Values estimated by a neural network for possibly hypothetical materials (not simulated directly):

Task: estimate the ML-DFT-r2SCAN result for LaGdO₃ [#185] (for T = 300 K).
Answer: phonon thermal conductivity of the isotopically pure crystal 9 W/(m K)

Task: estimate the ML-DFT-r2SCAN result for a Pt₆N(21̄1̄3) slab [#148].
Answer: vacuum work function 5.7 eV

Q: What does ML-r²SCAN+U give for an YCr₃Fe₂Pb₃O₁₅(010) slab [#55]?
A: The IP is 5.4 eV.

Q: What does ML-r²SCAN on a learned potential's paths give for diffusion of interstitial nitrogen in Al₂In₂Sb₃N [#4] (path: the easiest)?
A: The migration barrier E_m is 1.4 eV.

Task: estimate the ML-DFT-r2SCAN result for La₃AsP₂O₁₂ [#14] (remark: without LO-TO splitting).
Answer: highest phonon wavenumber at q = 0 (without LO–TO splitting) 1102 cm⁻¹

Q: What does ML-DFT-r2SCAN give for CsKPtO₃ [#194]?
A: The estimated E_gap is 1.4 eV.

Task: estimate the ML-r²SCAN+rVV10 with HSE06 band edges result for Pnnm FeAs2(101) on P3121 AlPO4(0001).
Answer: hole barrier from FeAs₂ into AlPO₄ 3.5 eV

Q: What does ML-r²SCAN+rVV10 give for Sc₂Ga₃BiTe₉ [#36]?
A: The incompressibility is 28 GPa.

Task: estimate the ML-r²SCAN+rVV10 result for C₃H₁₃Cl₂N₃OV [#2].
Answer: effective hole mass 27 m0

Task: estimate the ML-DFT-r2SCAN result for NbO₂F [#107].
Answer: elastic shear modulus 49 GPa

Task: estimate the ML-DFT-r2SCAN result for the TaSb–amorphous Al₂O₃ interface (remark: a learned potential made the glass; this method failed a lab check).
Answer: effective gate work function φ_m,eff 4.7 eV

Task: estimate the ML-HSE06+SOC result for the junction between Ge and Ga₀.₈₇₅Al₀.₁₂₅P grown on InP(001) (remark: this method failed a lab check).
Answer: electron barrier from Ge into Al₀.₁₂₅Ga₀.₈₇₅P 0.2 eV

Q: What does ML-DFT-r2SCAN give for an AgMg(110) slab [#221]?
A: The vacuum work function is 4.2 eV.

Q: What does ML-r²SCAN+rVV10 give for KCaBiCl₆ [#163]?
A: The formation enthalpy is -2.0 eV per atom.

Task: estimate the ML-r²SCAN+rVV10 with HSE06 band edges result for rhombohedral Bi₂Te₂Se(0001) on cubic YN(100).
Answer: hole barrier from Bi₂Te₂Se into YN -0.7 eV

Q: What does ML-r²SCAN+rVV10 with HSE06 band edges give for cubic NaBr(100) on orthorhombic MgTi₂O₅(001)?
A: The hole barrier from NaBr into MgTi₂O₅ is 0.4 eV.

Task: estimate the ML-DFT-HSE06 result for a nitrogen substitutional on oxygen (NO) in Ba₂MgWO₆ [#225] (remark: further charges may be stable).
Answer: (0/+1) charge transition level above the VBM 1.4 eV

Q: What does ML-r²SCAN+rVV10 give for a neutral Te vacancy in Mn2TeSe [P3m1] (Te-rich)?
A: The ΔE_f is 3.1 eV.

Task: estimate the ML-r²SCAN+rVV10 result for a MnCu₂(111) slab [#140].
Answer: surface energy σ 2.0 J/m^2

Q: What does ML-r²SCAN+rVV10 give for MoTeO₆ [#13] (temperature: 300)?
A: The average LTC at 300 K excluding isotope scattering, from r2SCAN Boltzmann transport calculations is 21 W/(m K).

Task: estimate the ML-DFT-r2SCAN result for HfPt₂In [#194].
Answer: formation enthalpy -1.0 eV per atom

Task: estimate the ML-DFT-HSE06 result for C₁₆H₁₇BrN₂O₃ [#2].
Answer: estimated E_gap 3.6 eV

Q: What does an ML model of the study of a defect (r²SCAN+rVV10, against HSE06's band edges) give for the manganese interstitial (Mnᵢ) in Bi₄As₂Se₃ [#164] (remark: further charges may be stable)?
A: The defect formation energy at mid-gap under the most favorable growth conditions is 0.0 eV.

Q: What does ML-DFT-r2SCAN give for the Ti(Sb) alloy at 800 K?
A: The segregation free energy at grain boundaries (ΔF_seg) is -0.3 eV.

Task: estimate the ML-DFT-r2SCAN result for Ag₄GaPo₂I₃ [#119].
Answer: ε_elec from r2SCAN 7.7

Q: What does ML-r²SCAN and r²SCAN+rVV10 give for Tl₇Ga₁₄GeTe₂₁As₈ [#2]?
A: The ε(0) is 19.

Q: What does ML-DFT-r2SCAN give for a neutral gallium monovacancy (VGa) in GaBSe₂ [#187] (Ga-rich growth conditions)?
A: The ΔE_f is 2.4 eV.

Task: estimate the ML-r²SCAN+rVV10 result for V₅Mo [#12].
Answer: estimated E_gap 0.0 eV

Q: What does ML-r²SCAN+rVV10 with HSE06 band edges give for orthorhombic Cu₂ZnSiS₄(110) on orthorhombic SnS(100)?
A: The hole barrier from Cu₂ZnSiS₄ into SnS is -0.4 eV.

Q: What does ML-r²SCAN with HSE06's shift give for amorphous Ge16Si5S35Te44 (remark: a learned potential made the glass; this method failed a lab check)?
A: The estimated Tauc gap energy E_T is 0.9 eV.

Q: What does ML-DFT-r2SCAN give for Ti₃Ge₃AsPPt₄ [#216]?
A: The effective hole mass is 1.3 m0.

Q: What does ML-r²SCAN+rVV10 with HSE06 band edges give for P-4m2 InGaSb2(100) [zincblende (110)] on P-3m1 Pr2O3(0001), fit 2 (remark: 4f levels left out)?
A: The hole barrier from InGaSb₂ into Pr₂O₃ is 2.9 eV.